Surrogate-model predictions

Q: What does ML-estimated HSE06 give for C substituting for Al next to Mg substituting for Al (CAl–MgAl) in wurtzite AlN (remark: shallow levels aren't counted)?
A: The E(2-/3-) - E<sub>VBM</sub> is 5.44 eV.

Q: What does estimated HSE06 give for Y substituting for Be next to interstitial Cu (Y<sub>Be</sub>–Cu<sub>i</sub>) in wurtzite BeO?
A: The pairing energy ((Y<sub>Be</sub>-Cu<sub>i</sub>)<sup>••</sup> formed from Y<sub>Be</sub><sup>•</sup> + Cu<sub>i</sub><sup>•</sup>, > 0 is attractive) is -0.36 eV.

Task: estimate the surrogate HSE06 result for Sc<sub>i</sub> migration in zircon-type ZrSiO<sub>4</sub> (I4<sub>1</sub>/amd) (3+ charge state).
Answer: migration barrier 0.64 eV

Q: What does estimated r2SCAN give for S<sub>i</sub> migration in wurtzite GaN (P6<sub>3</sub>mc) (2+ charge state)?
A: The migration barrier is 1.36 eV.

Task: estimate the ML-HSE06 result for Nb on Al's site next to interstitial F in alpha-Al2O3 (R-3c) (remark: shallow levels aren't counted).
Answer: E(2-/3-) - E<sub>VBM</sub> 8.08 eV

Task: estimate the ML-HSE06 result for Cl substituting for P next to the P vacancy (ClP–VP) in zinc blende GaP (remark: shallow levels aren't counted).
Answer: E(0/-) - E<sub>VBM</sub> 1.52 eV

Task: estimate the estimated HSE06 result for Al on Hf's site next to Mo on Hf's site in HfO2 (Pca21) (remark: shallow levels aren't counted).
Answer: E(+/0) - E<sub>VBM</sub> 3.02 eV

Task: estimate the estimated HSE06 result for interstitial Co next to a Zr interstitial (Co<sub>i</sub>–Zr<sub>i</sub>) in monoclinic ZrO<sub>2</sub> (remark: shallow levels aren't counted).
Answer: E(-/2-) - E<sub>VBM</sub> 5.1 eV

Task: estimate the ML-predicted HSE06 result for C substituting for O next to F substituting for O (CO–FO) in hexagonal GeO<sub>2</sub>.
Answer: pairing energy ((C<sub>O</sub>-F<sub>O</sub>)<sup>•••</sup> formed from C<sub>O</sub><sup>••</sup> + F<sub>O</sub><sup>•</sup>, > 0 is attractive) -0.7 eV

Q: What does ML-estimated HSE06 give for N substituting for O next to Te substituting for O (NO–TeO) in wurtzite ZnO (P6<sub>3</sub>mc) (remark: shallow levels aren't counted)?
A: The E(+/0) - E<sub>VBM</sub> is 1.24 eV.

Q: What does ML-estimated HSE06 give for In on Zn's site next to Sc on Zn's site in ZnTe (F-43m) (remark: shallow levels aren't counted)?
A: The E(2+/0) - E<sub>VBM</sub> is 1.69 eV.

Task: estimate the ML-HSE06 result for Mg on C's site next to Pd on C's site in 4H-SiC (P63mc) (remark: shallow levels aren't counted).
Answer: E(2+/+) - E<sub>VBM</sub> 0.77 eV

Task: estimate the ML-HSE06 result for interstitial H next to interstitial H (H<sub>i</sub>–H<sub>i</sub>) in cubic Y<sub>2</sub>O<sub>3</sub>.
Answer: pairing energy ((H<sub>i</sub>-H<sub>i</sub>)′′ formed from H<sub>i</sub>′ + H<sub>i</sub>′, > 0 is attractive) -0.29 eV

Task: estimate the ML-estimated HSE06 result for interstitial F next to interstitial vanadium in alpha-quartz SiO<sub>2</sub>.
Answer: pairing energy ((F<sub>i</sub>-vanadium<sub>i</sub>)′′ formed from F<sub>i</sub>′ + vanadium<sub>i</sub>′, > 0 is attractive) -0.32 eV

Task: estimate the estimated HSE06 result for C substituting for S next to Ca substituting for W (CS–CaW) in 2H-WS<sub>2</sub>.
Answer: pairing energy ((C<sub>S</sub>-Ca<sub>W</sub>)′ formed from C<sub>S</sub><sup>×</sup> + Ca<sub>W</sub>′, > 0 is attractive) 0.89 eV

Q: What does ML-estimated HSE06 give for a Bi substitutional next to interstitial Na (Bi<sub>C</sub>–Na<sub>i</sub>) in diamond (C)?
A: The pairing energy ((Bi<sub>C</sub>-Na<sub>i</sub>)<sup>••</sup> formed from Bi<sub>C</sub><sup>•</sup> + Na<sub>i</sub><sup>•</sup>, > 0 is attractive) is -0.81 eV.

Q: What does ML-estimated HSE06 give for Si substituting for Hf next to interstitial F (Si<sub>Hf</sub>–F<sub>i</sub>) in monoclinic HfZrO<sub>4</sub> (Pc) (an ordered alloy)?
A: The pairing energy (neutral defects, > 0 is attractive) is 0.82 eV.

Q: What does ML-HSE06 give for O on Ga's site next to interstitial Ga in β-Ga2O3 (C2/m)?
A: The pairing energy (neutral defects, > 0 is attractive) is 6.46 eV.

Task: estimate the estimated HSE06 result for Cl substituting for N next to P substituting for N (ClN–PN) in orthorhombic Si<sub>2</sub>N<sub>2</sub>O (Cmc2<sub>1</sub>).
Answer: pairing energy ((Cl<sub>N</sub>-P<sub>N</sub>)<sup>×</sup> formed from Cl<sub>N</sub><sup>×</sup> + P<sub>N</sub><sup>×</sup>, > 0 is attractive) 0.45 eV

Task: estimate the ML-estimated HSE06 result for Ge<sub>i</sub> migration in tetragonal SnO (P4/nmm) (4+ charge state).
Answer: migration barrier 1.22 eV

Q: What does estimated HSE06 give for S substituting for P next to Te substituting for P (SP–TeP) in zinc blende InP (F-43m)?
A: The pairing energy (neutral defects, > 0 is attractive) is -0.29 eV.

Task: estimate the ML-predicted HSE06 result for Ta on In's site next to interstitial C in bixbyite In2O3 (Ia-3).
Answer: pairing energy ((Ta<sub>In</sub>-C<sub>i</sub>)<sup>••</sup> formed from Ta<sub>In</sub><sup>••</sup> + C<sub>i</sub><sup>×</sup>, > 0 is attractive) 0.53 eV

Task: estimate the surrogate HSE06 result for As migration by the interstitial mechanism in Si (Fd-3m) (diamond-cubic, charge +3).
Answer: migration barrier 1.43 eV

Q: What does ML-estimated r2SCAN give for Lu<sub>i</sub> migration in zinc blende GaAs (F-43m) (1+ charge state)?
A: The migration barrier is 1.56 eV.

Q: What does ML-predicted HSE06 give for C substituting for Se next to the Se vacancy (CSe–VSe) in 2H-WSe<sub>2</sub> (remark: shallow levels aren't counted)?
A: The E(0/-) - E<sub>VBM</sub> is 0.84 eV.

Task: estimate the surrogate HSE06 result for P substituting for O next to interstitial H (P<sub>O</sub>–H<sub>i</sub>) in rutile TiO<sub>2</sub> (remark: shallow levels aren't counted).
Answer: E(6+/0) - E<sub>VBM</sub> 2.04 eV

Q: What does surrogate r2SCAN give for B<sub>i</sub> migration in rock salt ZrN (Fm-3m)?
A: The migration barrier is 1.58 eV.

Q: What does ML-HSE06 give for B substituting for Si next to Y substituting for Si (BSi–YSi) in beta-Si<sub>3</sub>N<sub>4</sub>?
A: The pairing energy ((B<sub>Si</sub>-Y<sub>Si</sub>)<sup>•</sup> formed from B<sub>Si</sub><sup>×</sup> + Y<sub>Si</sub><sup>•</sup>, > 0 is attractive) is 1.33 eV.

Q: What does ML-HSE06 give for F substituting for O next to interstitial K (F<sub>O</sub>–K<sub>i</sub>) in rock salt MgO?
A: The pairing energy ((F<sub>O</sub>-K<sub>i</sub>)<sup>×</sup> formed from F<sub>O</sub><sup>•</sup> + K<sub>i</sub><sup>•</sup> + 2 e⁻, > 0 is attractive) is 0.3 eV.

Task: estimate the ML-predicted HSE06 result for Ga substituting for N next to Re substituting for B (GaN–ReB) in cubic BN (F-43m).
Answer: pairing energy ((Ga<sub>N</sub>-Re<sub>B</sub>)<sup>•</sup> formed from Ga<sub>N</sub><sup>×</sup> + Re<sub>B</sub><sup>•</sup>, > 0 is attractive) 3.17 eV

Task: estimate the ML-HSE06 result for W substituting for Ga next to W substituting for In (WGa–WIn) in monoclinic InGaZnO<sub>4</sub> (P2/m) (an ordered alloy).
Answer: pairing energy ((W<sub>Ga</sub>-W<sub>In</sub>)<sup>••••••</sup> formed from W<sub>Ga</sub><sup>•••</sup> + W<sub>In</sub><sup>•••</sup>, > 0 is attractive) -1.97 eV

Task: estimate the ML-predicted HSE06 result for As substituting for O next to Zr substituting for Sn (AsO–ZrSn) in rutile SnO<sub>2</sub> (P4<sub>2</sub>/mnm) (remark: shallow levels aren't counted).
Answer: E(+/0) - E<sub>VBM</sub> 1.96 eV